CdS0.375Te0.625/Hg0.3125Mg0.6875Te on CdTe(110) | ML-HSE06+SOC (remark: this method failed a lab check) | valence band offset Ev(CdS0.375Te0.625) − Ev(Hg0.3125Mg0.6875Te): 0.1 eV